Machine-learning estimates, not calculations

We ran ML-predicted r²SCAN on As migration by the vacancy mechanism in TaC (space group Fm-3m) (rock-salt, on C's site, paired with a vacancy of C) and found that its migration barrier is 4.37 eV.

When a defect pair of Cd substituting for Zn and Na substituting for In in GaInO4Zn (space group P2/m, No. 10) (chemically ordered alloy) is calculated with ML-HSE, the pairing energy for (Cd_Zn-Na_In)^0 from Cd_Zn^0 + Na_In^0 (positive = bound) is 0.14 eV.

When a defect pair of Be substituting for Al and Mn in an interstitial position in alpha-Al2O3 (space group R-3c, No. 167) is calculated with ML-estimated HSE, the pairing energy for (Be_Al-Mn_i)^0 from Be_Al^- + Mn_i^+ (positive = bound) is 1.23 eV.

When a defect pair of Al substituting for Si and Ti substituting for Si in zircon (O4SiZr) is calculated with ML-estimated HSE, the pairing energy for (Al_Si-Ti_Si)^2- from Al_Si^- + Ti_Si^- (positive = bound) is -0.3 eV.

When F on O's site next to Sc on Zr's site in HfZrO4 (space group Pc) (an ordered alloy) is calculated with ML-predicted HSE (remark: shallow levels aren't counted), the (+/0) level relative to the valence band maximum is 0.5 eV.

When a defect pair of S substituting for O and H in an interstitial position in bixbyite In2O3 (space group Ia-3, No. 206) is calculated with ML-HSE, the pairing energy for (S_O-H_i)^7+ from S_O^6+ + H_i^+ (positive = bound) is -1.63 eV.

We ran ML-estimated HSE on a defect pair of Ca substituting for Si and La substituting for Si in beta-N4Si3 (space group P6_3/m, No. 176) (remark: shallow levels aren't counted) and found that its (+/0) level relative to the valence band maximum is 0.82 eV.

We ran ML-estimated HSE on a defect pair of a substitutional F impurity and a substitutional Te impurity in Si (remark: shallow levels aren't counted) and found that its (+/0) level relative to the valence band maximum is 0.91 eV.

When Se on Ge's site next to interstitial Li in diamond-cubic Ge (space group Fd-3m) is calculated with ML-HSE (remark: shallow levels aren't counted), the (3+/+) level relative to the valence band maximum is 0.39 eV.

We ran ML-r²SCAN on Mo hopping between interstitial positions in InP (q = +2) and found that its migration barrier is 1.12 eV.

When F on N's site next to a vacancy of B in h-BN (space group P63/mmc) is calculated with surrogate HSE, the pairing energy for n-type limit, EF = Ec (positive = bound) is 3.48 eV.

We ran estimated HSE on a defect pair of Be substituting for Ga and F in an interstitial position in GaSb and found that its pairing energy for neutral defects (positive = bound) is 0.67 eV.

We ran ML-HSE on a defect pair of Ge substituting for Si and vanadium substituting for C in 4H-CSi (space group P6_3mc, No. 186) and found that its pairing energy for (Ge_Si-vanadium_C)^0 from Ge_Si^0 + vanadium_C^0 (positive = bound) is 0.2 eV.

When a defect pair of Ti substituting for Y and the O vacancy in cubic O3Y2 (space group Ia-3, No. 206) is calculated with ML-HSE, the pairing energy for (Ti_Y-V_O)^- from Ti_Y^- + V_O^0 (positive = bound) is 0.43 eV.

When Mo on Ga's site next to interstitial Li in beta-Ga2O3 (space group C2/m) is calculated with ML-HSE, the pairing energy for neutral defects (positive = bound) is 0.08 eV.

When the Mn–vacancy pair moving on the W sublattice in W is calculated with surrogate r²SCAN, the migration barrier is 1.94 eV.